Neural-network predictions:

Calculations on Tm3ZrN4 (P-3m1) with ML-r2SCAN meta-GGA yield a shear elastic modulus of 142 GPa.